These notes report only estimates from a machine-learned model of what the named methods would give, not calculations or measurements. Some random noise has been added.

Surrogate hybrid DFT (HSE06) predicts the Eb (isolated defects minus complex) for neutral pair from neutral constituents for the P_Ge–Wᵢ center in zinc-blende Si₀.₅Ge₀.₅ (ordered alloy structure) to be about 0.5 eV.
The value we adopt for the surrogate DFT (r2SCAN) energy of segregation (dopant at the optimal interface site minus dopant in the semiconductor) of interstitial Mo at the junction of Ni2Si (Co2Si type) and SiGe (110) (remark: an idealized interface) is about -1.8 eV.
The surrogate DFT (r2SCAN) relaxed film-substrate work of separation for a film of Cu (111) on B-terminated HfB2 (0001) with 7.8e14 atoms/cm² of H at the interface (remark: not checked against measurements) is about 1.54 J m⁻².
For interstitial Mn next to interstitial Na in monoclinic HfO2 (P21/c), surrogate hybrid DFT (HSE06) gives the pairing energy (neutral pair from neutral constituents, energy cost of separating the pair) as 0.7 eV.
For a layer of Cu3Au (111) on a substrate of C49-structured TiSi2 (111) with H at an areal density of 2.9 nm^-2 sandwiched between them (remark: this method has passed no lab check, and failed one on pairs that react), the relaxed interfacial work of separation expected from surrogate r2SCAN+rVV10 is about 2.1 J m⁻².
Using surrogate DFT (r2SCAN), we find that the relaxed work of separation (impurity left on the energetically preferred surface) for NiAl (110)/Y-terminated YB2 (11-21) with C at a dose of 8.4e14 cm^-2 between film and substrate (remark: not checked against measurements) is 1.2 J m⁻².
We report the surrogate hybrid DFT (HSE06) interstitial trapping energy for an extra Li atom between lattice sites attached to the vacancy-centred Bi3V cluster in diamond-cubic germanium (remark: all defects neutral) as 1.1 eV.
The binding energy (positive if they attract) (between neutral defects) obtained with surrogate hybrid DFT (HSE06) for the F_i-Ru_i complex in θ-Al2O3 (C2/m, no. 12) is 4.85 eV.
Based on surrogate r2SCAN+rVV10, the relaxed separation energy per unit area for the Ni (001)/TiN (001) interface after the addition of Mn at an areal density of 7.5 nm^-2 (remark: this method has passed no lab check, and failed one on pairs that react) is estimated at 3.35 J m⁻².
Estimated interface segregation energy for substitutional Sb at the interface between Y0.8Al0.2O1.5 and Si (001) (remark: an idealized interface; a learned potential made the glass) (surrogate DFT (r2SCAN)): -0.20 eV.
With the surrogate DFT (r2SCAN) functional, the segregation energy per atom (most stable interface position minus a position inside the semiconductor) for the Nb3Ge/Ge (110) heterointerface hosting a substitutional Al atom (remark: an idealized interface) works out to -0.5 eV.
The value we adopt for the surrogate DFT (r2SCAN) segregation energy per dopant atom of an interstitial N atom at the Si (001) face beneath a layer of Nb (remark: an idealized interface) is about -2.6 eV.
The entry for a nearest-neighbor Si_O–O_i pair in hexagonal La2O3 records the surrogate hybrid DFT (HSE06) pair binding energy for neutral pair from neutral constituents (energy cost of separating the pair) as 3.09 eV.
The surrogate hybrid DFT (HSE06) incremental binding energy (separate cluster and interstitial minus the combined complex, all neutral) for a vacancy decorated with four As on adjacent substitutional sites in Ge (germanium) after capturing an extra Cl atom between lattice sites is 1.52 eV.
Surrogate hybrid DFT (HSE06) predicts the cumulative binding energy for the vacancy-dopant cluster CSnV in Ge (remark: all defects neutral) to be 1.01 eV.
For the complex binding energy (energy released on pairing) for neutral pair from neutral constituents of a complex of a substitutional Cl atom and a substitutional Sc atom in silicon, surrogate hybrid DFT (HSE06) yields about 3.41 eV.
